Machine-learning estimates, not calculations

| Crystal | Functional | Remark | Ideal work of separation (W_sep) [J m-2] |
|---|---|---|---|
| CrSi2 (10-10)/CdTe (100) interface | surrogate r²SCAN+rVV10 | - | 1.39 |
| Pt3Ge (101)/CuTe (001) interface | surrogate r²SCAN+rVV10 | - | 0.91 |
| YPt2 (100)/AlInP2 (112) [zincblende (110)] interface | surrogate r²SCAN+rVV10 | this method failed a lab check: work of separation | 2.16 |
| Pm-3m TmIn3(100) on P63/mmc Be(0001) | surrogate r²SCAN+rVV10 | - | 2.16 |